Within ML-r2SCAN meta-GGA, AgZn2In (Pmm2) is found to have an ε2 at 1 eV excluding the intraband (Drude) term of 57.

Within ML-r2SCAN meta-GGA, Ag2Cu3B (Cm) is found to have an ε2 at 1 eV excluding the intraband (Drude) term of 40.2.

Within ML-r2SCAN meta-GGA, Sn6CaSm (P-6m2) is found to have an ε2 at 1 eV excluding the intraband (Drude) term of 62.

Within ML-r2SCAN meta-GGA, HfZnAl2 (P4/mmm) is found to have an ε2 at 1 eV excluding the intraband (Drude) term of 12.9.

FeNi4Nb (F-43m) was studied in ML-r2SCAN meta-GGA, where its ε2 at 1 eV excluding the intraband (Drude) term equals 69.

Y4AsTe3 (I4/mmm) was studied in ML-r²SCAN+rVV10, where its ε2 at 1 eV excluding the intraband (Drude) term equals 8.2.

La3Au2Pd3 (P-62m) was studied in ML-r2SCAN meta-GGA, where its ε2 at 1 eV excluding the intraband (Drude) term equals 32.6.

La2RhI3Zn4 (P2_1/m) was studied in ML-r2SCAN meta-GGA, where its ε2 at 1 eV excluding the intraband (Drude) term equals 11.7.

Hf3NbGa2 (P4/mmm) was studied in ML-r2SCAN meta-GGA, where its ε2 at 1 eV excluding the intraband (Drude) term equals 33.4.

Pd3Sn2Cu4Y2Fr2 (F-43m) was studied in ML-r2SCAN meta-GGA, where its ε2 at 1 eV excluding the intraband (Drude) term equals 22.4.

Within ML-r2SCAN meta-GGA, RuCo2P2 (Pmma) is found to have an ε2 at 1 eV excluding the intraband (Drude) term of 28.4.

Within ML-r2SCAN meta-GGA, Ga2Ir2Ca (P4/nmm) is found to have an ε2 at 1 eV excluding the intraband (Drude) term of 34.6.

Within ML-r2SCAN meta-GGA, CaNiZn3 (Cmcm) is found to have an ε2 at 1 eV excluding the intraband (Drude) term of 39.3.

Ir3RhSi4 (Pm) was studied in ML-r2SCAN meta-GGA, where its ε2 at 1 eV excluding the intraband (Drude) term equals 7.5.

Y3In2Sn4Ir2 (C2) was studied in ML-r2SCAN meta-GGA, where its ε2 at 1 eV excluding the intraband (Drude) term equals 27.2.

Within ML-r2SCAN meta-GGA, SrMn8GaSnPt10 (P4/nmm) is found to have an ε2 at 1 eV excluding the intraband (Drude) term of 35.8.

Zn2Cu3Ta (P4/mmm) was studied in ML-r2SCAN meta-GGA, where its ε2 at 1 eV excluding the intraband (Drude) term equals 32.4.

VTa2HfB8 (P6_3mc) was studied in ML-r2SCAN meta-GGA, where its ε2 at 1 eV excluding the intraband (Drude) term equals 39.8.

Within ML-r2SCAN meta-GGA, Cd4Sr2Ge3Sb (P-4m2) is found to have an ε2 at 1 eV excluding the intraband (Drude) term of 10.3.

AlGe4 (P2_1/c) was studied in ML-r²SCAN+rVV10, where its ε2 at 1 eV excluding the intraband (Drude) term equals 10.4.

Within ML-r2SCAN meta-GGA, PtCu5W2 (Amm2) is found to have an ε2 at 1 eV excluding the intraband (Drude) term of 44.0.

Cd2Pd8S (Immm) was studied in ML-r2SCAN meta-GGA, where its ε2 at 1 eV excluding the intraband (Drude) term equals 36.8.

Ba6ScAu (R-3) was studied in ML-r2SCAN meta-GGA, where its ε2 at 1 eV excluding the intraband (Drude) term equals 27.4.

In3AuZr (I4mm) was studied in ML-r2SCAN meta-GGA, where its ε2 at 1 eV excluding the intraband (Drude) term equals 39.4.

Within ML-r2SCAN meta-GGA, Ti6CrSn2 (P-62m) is found to have an ε2 at 1 eV excluding the intraband (Drude) term of 36.7.

Within ML-r2SCAN meta-GGA, HfNiCuGe (F-43m) is found to have an ε2 at 1 eV excluding the intraband (Drude) term of 12.6.

AlCu3Te4 (P-4m2) was studied in ML-r²SCAN+rVV10, where its ε2 at 1 eV excluding the intraband (Drude) term equals 8.0.

Cu2In15TiY3 (P-1) was studied in ML-r2SCAN meta-GGA, where its ε2 at 1 eV excluding the intraband (Drude) term equals 58.

Within ML-r2SCAN meta-GGA, InIrCuGa (P21/m) is found to have an ε2 at 1 eV excluding the intraband (Drude) term of 24.7.

Within ML-r2SCAN meta-GGA, GaMgLa (Imma) is found to have an ε2 at 1 eV excluding the intraband (Drude) term of 39.6.

Within ML-r2SCAN meta-GGA, Ba2ZnAl3Ge4 (P-4m2) is found to have an ε2 at 1 eV excluding the intraband (Drude) term of 13.7.

La2NiSn3P4 (P4/mbm) was studied in ML-r2SCAN meta-GGA, where its ε2 at 1 eV excluding the intraband (Drude) term equals 25.9.